Wherever a method is named below, the value is a machine-learned estimate of what it would give, not a calculation or measurement. Some random noise has been added.

Density functional theory with estimated HSE06 puts the binding energy Eb (neutral defects, > 0 is attractive) for the Au-Cr pair (Au_{i}–Cr_{Ga}) in InGaZnO4 (IGZO) (P2/m, ordered alloy) at -0.51 eV.
This section concerns Co on Ce's site next to Sb on O's site in ceria (CeO2) (Fm-3m), whose binding energy of the complex (neutral defects, energy released on pairing) in estimated HSE06 is 5.8 eV.
The estimated r2SCAN value of the dopant segregation energy (positive if the dopant prefers the semiconductor interior to every interface site) for the AuSn/Si(110) interface with Ga at a site normally held by Si (remark: an idealized interface) is about -0.21 eV.
In the case of the Nb(110)/corundum-type Al₂O₃(112̄0) stack with 4.2 atoms/nm² of H between the layers (remark: not checked against measurements), the relaxed separation work (lower of the values for leaving the impurity on the film or on the substrate) from estimated r2SCAN is 1.5 J/m2.
The estimated HSE06 data give the binding energy Eb for neutral pair from neutral constituents (positive = bound) for the Zr_i–Co_i center in Si as 1.4 eV.
Estimated r2SCAN segregation energy (dopant energy at the best interface site minus that inside the semiconductor) for substitutional N placed at the Li-on-SiGe(001) interface (remark: an idealized interface): -2.52 eV.
The estimated r2SCAN segregation energy per atom (most stable interface position minus a position inside the semiconductor) for Zn on a host lattice site at an interface site in the WSi₂ (MoSi2 type)/Si(001) stack (remark: an idealized interface) is about -1.48 eV.
In the case of a pair made of Ga at the Si position and Na at the Ge position (Ga_Si–Na_Ge) in zincblende SiGe (an ordered alloy), the binding energy (positive if they attract) (between neutral defects) from estimated HSE06 is 0.87 eV.
Estimated bulk-to-interface transfer energy (dopant energy at the best interface site minus that in the semiconductor) for one In atom in place of a host Si atom at the buried interface of TiAl₂ (relaxed from COD 1528043)-covered Si(110) (remark: an idealized interface) (estimated r2SCAN): -1.10 eV.
Going by estimated r2SCAN, the segregation energy (minimum dopant energy over interface sites minus its energy within the semiconductor) for Sb on the Si sublattice in the interfacial region of YSb/Si(001) (remark: an idealized interface) should be -1.79 eV.
Within the estimated r2SCAN approximation, the segregation energy for an interface between In and Si(111) containing Ga on a host lattice site (remark: an idealized interface) takes the value -0.5 eV.
